Rough figures, taken from calculations and perturbed at random

Al on Hf's site next to La on Hf's site in HfO2 in Pca21 was studied in approximate HSE06 (remark: the host may rearrange around Al_Hf–La_Hf(0)), where its E(0/-2) − E_VBM equals 1.63 eV.
Within approximate HSE06, Ge on Si's site next to a vacancy of Si in 4H-SiC in P63mc (remark: Ge_Si–v_Si can rearrange into a lower defect) is found to have a thermodynamic -1/-2 level above the valence band of 2.12 eV.